Q: What does ML-r²SCAN give for PdAs2O6 (palladium metaarsenate) (P-31m) (temperature: 300 K)?
A: The median free path (heat carriers) is 74 nm.

Task: estimate the ML-r²SCAN result for RbSm3GeS7 (P63) (temperature: 300 K).
Answer: median free path (heat carriers) 38 nm

Task: estimate the ML-r²SCAN result for RbYO2 (R-3m) (temperature: 300 K).
Answer: median free path (heat carriers) 17.7 nm

Q: What does ML-r²SCAN+rVV10 give for KRbAu2O2 (Cmm2) (temperature: 300 K)?
A: The median free path (heat carriers) is 10.3 nm.

Task: estimate the ML-r²SCAN result for Ca3Sn2Ge3P6 (I-43m) (temperature: 300 K).
Answer: median free path (heat carriers) 16.0 nm

Q: What does ML-r²SCAN+rVV10 give for KRb2S3 (P-62m) (temperature: 300 K)?
A: The median free path (heat carriers) is 14.7 nm.

Task: estimate the ML-r²SCAN result for Ge2OBrF (Cmme) (at 300 K).
Answer: median free path (heat carriers) 5.7 nm

Task: estimate the ML-r²SCAN+U result for AuPaO4 (I4/mcm) (at 300 K).
Answer: median free path (heat carriers) 33.8 nm